Machine-learning estimates for known or invented materials

| formula | space group | system | theory | remark | result |
|---|---|---|---|---|---|
| NaSr₄Al₃SiS₇ | Ccce, No. 68 | - | ML-r2SCAN+rVV10 | - | modulus of elasticity in shear 31.5 GPa |
| ScFe4Pt6 | I4/m | - | ML-r2SCAN meta-GGA | - | heat of formation -0.51 eV per atom |
| Y₂Mn₂O₃S₂ | I-4m2, No. 119 | - | ML-r2SCAN meta-GGA | - | predicted bandgap 1.74 eV |
| Sr₂YScTe₅ | Cmc2₁, No. 36 | - | ML-r2SCAN+rVV10 | without LO-TO splitting | highest-frequency Γ mode without LO–TO splitting 247 cm⁻¹ |
| Er₆Ni₂Ga | Immm, No. 71 | - | ML-r2SCAN meta-GGA | - | bulk modulus K 64 GPa |
| Sr₂BiCrO₆ | P2₁/m, No. 11 | - | ML-r2SCAN+U | - | predicted bandgap 0.80 eV |
| Sc₅Si₃/diamond(001) interface | - | - | ML-r2SCAN with HSE06 band edges | this method failed a lab check | electron injection barrier 3.96 eV |
| film of cubic SrCl₂(110) on orthorhombic BaBr₂(001) | - | - | ML-r2SCAN+rVV10 | this method failed a lab check | interfacial work of separation 0.44 J/m2 |
| a-Al₀.₉Lu₀.₁O₁.₅/4H-SiC interface | - | - | ML-r2SCAN with hybrid band edges | a learned potential made the glass; this method failed a lab check | conduction band offset (CBO, the insulator relative to the semiconductor) 0.91 eV |
| Zn12Ga4Si3Hg3Se15S9 | Cm | - | ML-r2SCANh | without LO-TO splitting | highest-frequency Γ mode without LO–TO splitting 463 cm⁻¹ |
| fcc Pt | - | dilute solid solution of rhodium | ML-r2SCAN meta-GGA | - | heat of solution ΔH_sol from the pure element -0.20 eV |
| K₃ZrCl₇ | Cm, No. 8 | - | ML-HSE06 hybrid DFT | - | predicted bandgap 4.91 eV |
| TiN(001) on HfO2(101) (tetragonal zirconia structure) | - | - | ML-r2SCAN+rVV10 with HSE06 band edges | - | electron injection barrier 1.64 eV |
| Ba₂Ca₃Ge₂N₆ | C2/m, No. 12 | (110) surface plane | ML-r2SCAN meta-GGA | - | surface energy σ 0.86 J/m2 |
| RaYCuSe₃ | Cmcm, No. 63 | - | ML-r2SCAN+rVV10 | - | modulus of elasticity in shear 28.8 GPa |
| InSnSiN₃ | Cc, No. 9 | - | ML-r2SCAN meta-GGA | without LO-TO splitting | highest-frequency Γ mode without LO–TO splitting 951 cm⁻¹ |